These calculated values have been blurred a little, so none is exact

Task: estimate the approximate r2SCAN result for P diffusing interstitially in hexagonal La2O3 (P-3m1, #164) (singly negative).
Answer: migration barrier in the (0 0 1) plane 1.57 eV

Task: estimate the approximate r2SCAN result for Y-vacancy-assisted migration of Y-site Ge in bixbyite Y2O3 (Ia-3, #206) (doubly negative).
Answer: 3D migration barrier 2.7 eV

Task: estimate the approximate HSE06 result for In migration by the interstitial mechanism in BN (F-43m) (zinc-blende, charge +1).
Answer: 3D migration barrier 6.55 eV

Q: What does approximate r2SCAN give for Ga diffusing interstitially in bulk 2H-WSe2 (P63/mmc, #194) (singly positive) (remark: r2SCAN's barrier changed by -0.13 eV from the smaller supercell to the larger, so it may not be converged in the cell's size)?
A: The migration barrier in the (0 0 1) plane is 1.4 eV.

Task: estimate the approximate HSE06 result for Ca diffusing interstitially in monoclinic ZrO2 (P21/c, #14) (doubly positive).
Answer: migration barrier in the (-1 0 2) plane 2.15 eV

Task: estimate the approximate r2SCAN result for Se migration by the vacancy mechanism in Si (Fd-3m) (diamond-cubic, on Si's site, paired with a vacancy of Si, charge +1, unpaired electrons: 1) (remark: The lowest form's or the saddle's largest moves, in the smaller cell and then in HSE06, add up to over 0.8 Å, so HSE06's value is less sure).
Answer: 3D migration barrier 1.56 eV

Q: What does approximate HSE06 give for Fe migration by the interstitial mechanism in HfO2 (Pca21) (polar orthorhombic, charge 0, unpaired electrons: 2)?
A: The [0 0 1] migration barrier is 1.67 eV.

Q: What does approximate r2SCAN give for Y migration by the vacancy mechanism in GeO2 (P42/mnm) (rutile, on Ge's site, paired with a vacancy of Ge, charge -5) (remark: The guest and the vacancy have formal charges of one sign, so they may repel, and be kept together only by the definition)?
A: The migration barrier in the (1 1 0) plane is 2.68 eV.